crystal & space group & method & remark & result \\
\hline
CaFeZnP2 & P4/nmm & ML-DFT (r2SCAN) & - & density 4.27 g/cm^3 \\
Ca2YTlF8 & Pm-3m & ML-DFT (r2SCAN) & - & polaron binding energy for electrons 257 meV \\
tetragonal La2HfN2Se2 & I4/mmm & ML-r2SCAN shifted to the HSE06 gap & - & threshold energy for direct absorption of 1 per micrometer 1.75 eV \\
tetragonal Rh4InGe6 & I-42m & ML-DFT (r2SCAN) & probably metallic, and in good metals electrons carry most of the heat & lower limit of lattice thermal conductivity 0.86 W/(m·K) \\
tetragonal SbRh6Ag & P4/mmm & ML-DFT (r2SCAN) & - & unscreened plasma energy (minimum over polarisation directions) 4.42 eV \\
rhombohedral GaAlSe3 & R32 & ML-r2SCAN+rVV10 shifted to the HSE06 gap & - & ideal solar cell efficiency for a 0.5 μm thick absorber with direct absorption only 12.7 % \\
cubic NbCoNi3P2Ru2 & P-43n & ML-DFT (r2SCAN) & - & unscreened plasma energy (minimum over polarisation directions) 2.23 eV \\
tetragonal Ni3BeO4 & I-42m & ML-DFT (r2SCAN) & - & hydrostatic piezoelectric strain coefficient (magnitude) 0.00 pC/N \\